Estimated by a model fitted to DFT

| Compound | Functional | Remark | Work of separation [J/m²] |
|---|---|---|---|
| film of Au(100) on K2SO4(001) | surrogate r2SCAN+rVV10 | this method failed a lab check: work of separation | 0.3 |
| film of Ta2AlC(0001) on CdAs2(100) | surrogate r2SCAN+rVV10 | this method failed a lab check: work of separation | 3 |
| Ti(0001) on La2SiO5(100) (X1 oxyorthosilicate structure) | surrogate r2SCAN+rVV10 | this method failed a lab check: a work of adhesion's change between two substrates | 1.8 |
| film of Sn(110) on KNdS2(0001) | surrogate r2SCAN+rVV10 | this method failed a lab check: work of separation | 0.4 |
| film of Ni3C(11-23) on YPt2(100) | surrogate r2SCAN+rVV10 | - | 3.2 |
| film of NdHg(100) on Cu6Sn5(001) | surrogate r2SCAN+rVV10 | - | 2.5 |
| film of LiBr(100) on AlP(100) | surrogate r2SCAN+rVV10 | - | 0.7 |
| film of CaMg2N2(0001) on OsAl2(101) | surrogate r2SCAN+rVV10 | - | 2 |
| film of Hf(10-10) on Cu2ZnGeS4(103) | surrogate r2SCAN+rVV10 | this method failed a lab check: work of separation | 3.3 |
| film of YbIn(110) on PbSe(110) | surrogate r2SCAN+rVV10 | this method failed a lab check: work of separation | 1.2 |
| P63/mmc WB2(0001) on P6/mmm ScB2(10-11) | surrogate r2SCAN+rVV10 | - | 4.3 |
| rhombohedral trifluoride-type AlF3(10−10)–Al3Sc(111) interface | surrogate r2SCAN+rVV10 | this method failed a lab check: a work of adhesion's change between two substrates | 0.8 |
| film of LaH2(111) on CuInSe2(101) | surrogate r2SCAN+rVV10 | this method failed a lab check: work of separation | 1.7 |
| film of YB12(110) on Dy2O3(110) | surrogate r2SCAN+rVV10 | this method failed a lab check: work of separation | 2.7 |
| Immm Ti3B4(001) on P42/mnm MoO2(001) | surrogate r2SCAN+rVV10 | - | 3.6 |
| film of RuAl(100) on KErS2(0001) | surrogate r2SCAN+rVV10 | this method failed a lab check: work of separation | 0.6 |
| P63/mmc Ru(0001) on Pnma PdSi(011) | surrogate r2SCAN+rVV10 | - | 3.8 |
| film of LiPb(11-20) on BaMoO3(100) | surrogate r2SCAN+rVV10 | - | 1.3 |
| Im-3m Li(100) on Fm-3m Ir(111) | surrogate r2SCAN+rVV10 | - | 3.4 |
| P63/mmc Na3Sb(0001) on R3m InSe(0001) | surrogate r2SCAN+rVV10 | - | 0.3 |
| P42/mnm RuO2(100) on Pm-3m KMgF3(110) | surrogate r2SCAN+rVV10 | this method failed a lab check: work of separation | 1.4 |
| Pm-3m SrTiO3(110) on P-3m1 Rb2PtC2(10-10) | surrogate r2SCAN+rVV10 | - | 0.5 |
| film of ScSe(100) on Zr5Si3(10-10) | surrogate r2SCAN+rVV10 | - | 2 |
| film of PbSe(111) on hexagonal ZnS(0001)B | surrogate r2SCAN+rVV10 | - | 0.3 |